Surrogate-model predictions

## cubic gallium arsenide (110) grown on tetragonal bismuth oxyselenide (112)
ML-r²SCAN+rVV10 results
work of separation: 0.61 J m⁻²

## Fm-3m LiBr(100) on Cmm2 V2MoO8(010)
ML-r²SCAN+rVV10 results
work of separation: 0.4 J m⁻²

## rhombohedral bismuth(01$\bar{1}$2) grown on trigonal dititanium oxide (01$\bar{1}$1)
ML-r²SCAN+rVV10 results
work of separation: 1.95 J m⁻²

## orthorhombic TiP$_2$S$_6$(110) grown on tetragonal hafnium germanate (001)
ML-r²SCAN+rVV10 results
work of separation: 0.3 J m⁻²

## cubic VIr$_3$(111) grown on cubic sodium sulfide (111)
ML-r²SCAN+rVV10 results
remark: this method failed a lab check: work of separation
work of separation: 0.56 J m⁻²

## cubic silicon(111) grown on monoclinic yttrium tantalate (010)
ML-r²SCAN+rVV10 results
work of separation: 1.21 J m⁻²

## I4/mcm TlInSe2(100) on F-43m ZnSe(111)A
ML-r²SCAN+rVV10 results
work of separation: 0.35 J m⁻²

## cubic niobium-germanium(110) grown on rhombohedral potassium bismuth sulfide (10$\bar{1}$4)
ML-r²SCAN+rVV10 results
remark: this method failed a lab check: work of separation
work of separation: 2.6 J m⁻²

## cubic Co$_2$FeAl(111) grown on hexagonal samarium(0001)
ML-r²SCAN+rVV10 results
work of separation: 3.65 J m⁻²

## tetragonal zinc fluoride (100) grown on rhombohedral indium fluoride (01$\bar{1}$2)
ML-r²SCAN+rVV10 results
work of separation: 0.95 J m⁻²

## P-3m1 CaCd2Sb2(10-11) on Pmn21 Te2SO7(010)
ML-r²SCAN+rVV10 results
work of separation: 0.36 J m⁻²

## cubic sodium(100) grown on monoclinic lutetium pyrosilicate (010)
ML-r²SCAN+rVV10 results
remark: this method failed a lab check: work of separation
work of separation: 0.94 J m⁻²